ML estimates for possibly hypothetical materials.

Cmcm TiSi2(010) on Fm-3m PbSe(100); ML-r²SCAN+rVV10 (remark: this method failed a lab check); interfacial work of separation 1.5 J/m2
GaP (110) covered by Pt (111); ML-r²SCAN+rVV10 (remark: this method failed a lab check); interfacial work of separation 2.8 J/m2
BaMg2Sb2 (10-11) covered by MgAl2O4 (110); ML-r²SCAN+rVV10 (remark: this method failed a lab check); interfacial work of separation 1.0 J/m2
SiGe (110) covered by AuSn (10-11); ML-r²SCAN+rVV10 (remark: this method failed a lab check); interfacial work of separation 1.8 J/m2
Rh2P (110) covered by Pd3Sn (100); ML-r²SCAN+rVV10 (remark: this method failed a lab check); interfacial work of separation 3.3 J/m2
trigonal La2O3 (0001) covered by Ba2ZrS4 (001); ML-r²SCAN+rVV10 (remark: this method failed a lab check); interfacial work of separation 0.7 J/m2
AlInN2 (010) [wurtzite (10-10)] covered by SiC (110) [F-43m]; ML-r²SCAN+rVV10 (remark: this method failed a lab check); interfacial work of separation 2.7 J/m2
Cmcm La3TaO7(100) on Pnma Pd3B(001); ML-r²SCAN+rVV10 (remark: this method failed a lab check); interfacial work of separation 1.3 J/m2
Ti2AlC (0001) covered by ScAl3C3 (0001); ML-r²SCAN+rVV10 (remark: this method failed a lab check); interfacial work of separation 2.6 J/m2
Mn3Ga (001) covered by TbHg (110); ML-r²SCAN+rVV10 (remark: this method failed a lab check); interfacial work of separation 2.7 J/m2
Ca2Ge (100) covered by LaGa2 (0001); ML-r²SCAN+rVV10 (remark: this method failed a lab check); interfacial work of separation 1.7 J/m2
FeCo (110) covered by NaYS2 (10-14); ML-r²SCAN+rVV10 (remark: this method failed a lab check); interfacial work of separation 1.5 J/m2
BAs (110) covered by Na3P (0001); ML-r²SCAN+rVV10 (remark: this method failed a lab check); interfacial work of separation 0.5 J/m2
Pm-3m NiAl(110) on P-3m1 SnSe2(0001); ML-r²SCAN+rVV10 (remark: this method failed a lab check); interfacial work of separation 1.5 J/m2
P63/mmc WSe2(0001) on Fm-3m SrCl2(111); ML-r²SCAN+rVV10 (remark: this method failed a lab check); interfacial work of separation 0.2 J/m2
F-43m LiAlSi(110) on Immm CsS(101); ML-r²SCAN+rVV10 (remark: this method failed a lab check); interfacial work of separation 0.6 J/m2
BaCu2O2 (100) covered by Cr2AlC (0001); ML-r²SCAN+rVV10 (remark: this method failed a lab check); interfacial work of separation 2.3 J/m2
GaAs (110) covered by Bi2O3 (10-1); ML-r²SCAN+rVV10 (remark: this method failed a lab check); interfacial work of separation 0.6 J/m2
ZnSe (110) covered by Cu2GeSe3 (010); ML-r²SCAN+rVV10 (remark: this method failed a lab check); interfacial work of separation 1.0 J/m2
LaZn5 (11-21) covered by In (001); ML-r²SCAN+rVV10 (remark: this method failed a lab check); interfacial work of separation 1.6 J/m2
Ca3SiO (001) covered by PbI2 (0001); ML-r²SCAN+rVV10 (remark: this method failed a lab check); interfacial work of separation 0.8 J/m2
Pm-3m HoRh(100) on P63/mmc VP(10-10); ML-r²SCAN+rVV10 (remark: this method failed a lab check); interfacial work of separation 3.6 J/m2
Sc2Se3 (001) covered by SrCl2 (111), fit 2; ML-r²SCAN+rVV10 (remark: this method failed a lab check); interfacial work of separation 0.5 J/m2
cubic C (111) covered by TiSi2 (111) [Fddd]; ML-r²SCAN+rVV10 (remark: this method failed a lab check); interfacial work of separation 4.5 J/m2
BaO2H2 (001) covered by trigonal SiO2 (10-10), fit 2; ML-r²SCAN+rVV10 (remark: this method failed a lab check); interfacial work of separation 2.3 J/m2
CuInO2 (01-12) covered by ZrS3 (001); ML-r²SCAN+rVV10 (remark: this method failed a lab check); interfacial work of separation 0.5 J/m2
Pnma Ca2Ge(100) on R-3c ScBO3(10-14); ML-r²SCAN+rVV10 (remark: this method failed a lab check); interfacial work of separation 1.0 J/m2
Au (100) covered by Mo2B (001); ML-r²SCAN+rVV10 (remark: this method failed a lab check); interfacial work of separation 4.1 J/m2
Ir (100) covered by RbDyS2 (10-11); ML-r²SCAN+rVV10 (remark: this method failed a lab check); interfacial work of separation 1.6 J/m2
BaSnO3 (110) covered by Ba2CaWO6 (112); ML-r²SCAN+rVV10 (remark: this method failed a lab check); interfacial work of separation 2.7 J/m2
MgSe (100) covered by AlGaAs2 (001) [zincblende (100)]; ML-r²SCAN+rVV10 (remark: this method failed a lab check); interfacial work of separation 0.7 J/m2
NbO (100) covered by Pt5Se4 (001); ML-r²SCAN+rVV10 (remark: this method failed a lab check); interfacial work of separation 2.8 J/m2